Output of a DFT surrogate for real and hypothetical materials (not calculations).

When Fm-3m LuS(100) on I-42d CuAlS2(101) is calculated with ML-r2SCAN+rVV10 with HSE06 band edges (remark: this method failed a lab check), the Schottky barrier to the conduction band is 1.19 eV.

When a hexagonal Dy(10-10) contact on stannite-type Cu2CdSnTe4(001) is calculated with ML-r2SCAN+rVV10 with HSE06 band edges (remark: this method failed a lab check; 4f levels left out), the Schottky barrier to the conduction band is 0.29 eV.

When a face-centered cubic Ac(100) contact on cubic RuS2(100) is calculated with ML-r2SCAN+rVV10 with HSE06 band edges (remark: this method failed a lab check), the Schottky barrier to the conduction band is 0.20 eV.

When Im-3m Cs(110) on I4/mmm Sr2TiO4(001) is calculated with ML-r2SCAN+rVV10 with HSE06 band edges (remark: this method failed a lab check), the Schottky barrier to the conduction band is 0.26 eV.